{"compound": "CaCN₂ (011̄2)", "space_group": "R3̄m", "system": "from the bulk band edges", "method": "ML-r2SCAN", "ionisation energy [eV]": 5.01}
{"compound": "Sr2TeSe", "space_group": "P-4m2", "system": "(110) surface, from the bulk band edges", "method": "ML-HSE06", "ionisation energy [eV]": 5.22}
{"compound": "Al2Ge2S7", "space_group": "Imm2", "system": "(010) surface, from the bulk band edges", "method": "ML-r2SCAN", "ionisation energy [eV]": 6.47}
{"compound": "CaTiO₃ (101̄4)", "space_group": "R3̄c", "system": "from the bulk band edges", "method": "ML-r2SCAN", "ionisation energy [eV]": 6.82}
{"compound": "Cu₂HfTe₃ (201̄)", "space_group": "C2/m", "system": "from the bulk band edges", "method": "ML-r2SCAN", "ionisation energy [eV]": 4.61}
{"compound": "Ce₄AsS₃Cl₃ (100)", "space_group": "Cmc2₁", "system": "from the bulk band edges", "method": "ML-r2SCAN", "ionisation energy [eV]": 4.31}
{"compound": "ZnLa₂O₄ (100)", "space_group": "Fd3̄m", "system": "from the bulk band edges", "method": "ML-HSE06", "ionisation energy [eV]": 5.31}
{"compound": "Ba₂ThBeGeO₇ (101̄0)", "space_group": "P3", "system": "from the bulk band edges", "method": "ML-HSE06", "ionisation energy [eV]": 5.55}
{"compound": "NaCa(NH₂)₃ (010)", "space_group": "P2₁/c", "system": "from the bulk band edges", "method": "ML-HSE06", "ionisation energy [eV]": 4.82}
{"compound": "Sr₄BNbO₈ (102)", "space_group": "P2₁/c", "system": "from the bulk band edges", "method": "ML-HSE06", "ionisation energy [eV]": 5.73}
{"compound": "CrMoF7", "space_group": "Cmcm", "system": "(010) surface, from the bulk band edges", "method": "ML-HSE06", "ionisation energy [eV]": 8.24}
{"compound": "Y₂Sc₂H₂S₅ (001)", "space_group": "P1̄", "system": "from the bulk band edges", "method": "ML-r2SCAN", "ionisation energy [eV]": 6.19}
{"compound": "Pd₃(PO₄)₂ (0001)", "space_group": "R3̄m", "system": "from the bulk band edges", "method": "ML-HSE06", "ionisation energy [eV]": 6.78}
{"compound": "Sr₂Cu(AsO₄)₂ (100)", "space_group": "P2₁", "system": "from the bulk band edges", "method": "ML-HSE06", "ionisation energy [eV]": 7.67}
{"compound": "CaAs₂O₆ (110)", "space_group": "P4₂/mnm", "system": "from the bulk band edges", "method": "ML-HSE06", "ionisation energy [eV]": 8.58}
{"compound": "RbAcW₂O₈ (100)", "space_group": "C2/m", "system": "from the bulk band edges", "method": "ML-HSE06", "ionisation energy [eV]": 6.15}